Formula & Space group & Theory & Mean electron mass [electron masses] \\
\hline
Ni2CoPaO6 & R3 & ML-r²SCAN+U & 5.6 \\
Al4Si3N8 & P3m1 & ML-DFT-r2SCAN & 0.46 \\
AgBaLiSiTe$_4$ & I$\bar{4}$ & ML-DFT-r2SCAN & 0.39 \\
IrYSe$_3$ & Pnma & ML-DFT-r2SCAN & 0.83 \\
BiAgP$_2$O$_7$ & P2$_1$/c & ML-r²SCAN+rVV10 & 1.26 \\
TiAlYSrO$_6$ & Pc & ML-DFT-r2SCAN & 3.2 \\
W3MoSe8 & P-6m2 & ML-r²SCAN+rVV10 & 0.69 \\
Zr$_2$LiCs$_3$Se$_6$ & C2/m & ML-r²SCAN+rVV10 & 0.84 \\
SrIn2As2O7 & R32 & ML-DFT-r2SCAN & 1.10 \\
Ca$_3$MgF$_8$ & R$\bar{3}$m & ML-r²SCAN+U+rVV10 & 0.58 \\
PaK$_4$P$_3$O$_{12}$ & Im$\bar{3}$m & ML-DFT-r2SCAN & 32 \\
ZnBaOTe & P2$_1$/m & ML-DFT-r2SCAN & 0.36 \\
KMn(CN)3 & P21 & ML-HSE06 with spin-orbit coupling where it matters, over all directions & 1.74 \\
Pb$_2$Ba$_3$Cl$_{10}$ & R$\bar{3}$m & ML-r²SCAN+rVV10 & 1.15 \\
Ga$_{10}$In$_4$As$_{11}$P$_3$ & P6$_3$mc & ML-r²SCAN+rVV10 & 0.068 \\
SnSr$_2$SiO$_6$ & Fm$\bar{3}$m & ML-DFT-r2SCAN & 0.30 \\
C$_6$Cl$_{18}$Ge$_4$O$_7$S$_2$ & P$\bar{6}$c2 & ML-r²SCAN+rVV10 & 6.8 \\
CdC$_8$O$_4$Br$_4$·4H$_2$O & P2$_1$/m & ML-r²SCAN+rVV10 & 3.9 \\
Os$_4$Mn$_5$La$_7$O$_{24}$ & P1 & ML-DFT-r2SCAN & 5.0 \\
Zr$_8$Br$_7$N$_8$F & P6$_3$/m & ML-r²SCAN+rVV10 & 1.05 \\
MnV$_2$O$_6$·2H$_2$O & Pnma & ML-r²SCAN+U & 7.5 \\
Ag$_2$La$_2$Ca$_2$Se$_3$S$_3$ & Pmn2$_1$ & ML-DFT-r2SCAN & 0.91 \\
InOBr & Pmmn & ML-r²SCAN+rVV10 & 0.29 \\
ScAlZn2Pd2F14 & I-4m2 & ML-DFT-r2SCAN & 9.8 \\